Estimates, from a fitted model

# ML-estimated index n; ML-estimated E_g [eV]; ML-estimated mean atomic volume [Å³]; ML-estimated melting temperature [K]; ML-estimated highest Raman-active frequency [cm⁻¹]
HgICl: 2.16 3.11 34.1 518 288
CaIF: 1.85 6.21 25.0 1148 343
Cs$_2$CuCl$_{3.25}$Br$_{0.75}$: 1.74 1.98 32.7 674 318
Rb2Hf3Br12O: 1.86 3.88 32.1 787 401
Na$_2$B$_7$H$_5$O$_{14}$: 1.51 6.31 9.47 749 2825
SrTaBiO$_5$: 2.24 3.36 14.41 1748 844
Mg$_7$GeB$_3$BrO$_{13}$: 1.68 5.51 11.01 1831 1286
KHfAsO$_5$: 1.71 5.00 15.27 1675 969
Co$_4$NaCs$_5$F$_{18}$: 1.50 2.64 17.45 851 575
Y$_{0.99}$Eu$_{0.01}$PO$_4$: 1.74 8.57 11.95 1911 1063
CdSi$_4$N$_6$: 2.10 4.20 11.11 2039 1058
Ba$_3$NiH$_6$Br$_2$O$_6$: 1.74 3.97 14.71 1060 2753
CsNbGe$_3$O$_9$: 1.79 4.15 15.94 1539 991
N$_2$Co$_2$S$_3$O$_{12}$: 1.63 3.70 13.51 754 1669
KNdSiS4 (P21): 2.18 3.53 25.2 1332 533
Rb$_5$Mo$_8$VH$_6$O$_{32}$: 1.83 2.90 14.97 842 1805
Ni2TiN6: 3.29 1.04 8.87 1348 1057
ZrNb$_2$O$_7$: 2.27 3.44 13.24 1896 928
CaZrIn2Se6: 2.98 1.44 26.3 1242 261
Bi$_3$TaO$_7$: 2.52 2.74 14.67 1489 838
CuCr$_{0.8}$In$_{0.2}$Se$_2$ (I$\bar{4}$2d, #122): 3.56 0.78 19.87 1199 291
CuI$_{0.86}$Al$_{0.14}$S$_2$: 2.56 2.10 24.7 763 497
Ca$_3$NiSi$_2$O$_8$: 1.72 4.63 12.20 1940 1024
Ca$_{0.2}$Hg$_{0.8}$O: 2.30 2.39 15.95 1097 645
Sn$_{0.2208}$Pb$_{0.3312}$Cd$_{0.273}$Sr$_{0.175}$F$_2$: 1.71 4.87 15.60 919 447
Na$_2$TeI$_2$O$_8$: 1.81 3.44 15.21 874 799
SrNiGe2O6: 1.83 3.70 12.51 1742 881
La$_3$Sc$_5$O$_{12}$: 2.08 5.81 13.15 2515 686
Mg$_{0.7}$Al$_2$Cu$_{0.3}$O$_4$: 1.76 3.42 9.42 2070 834
Y$_{0.41}$Er$_{0.59}$AsSe$_4$: 3.07 1.28 25.7 1098 285
SmK$_7$Zn$_3$In$_3$F$_{25}$: 1.42 6.79 15.20 1124 564
CsTaO$_3$: 2.02 3.86 17.42 1673 640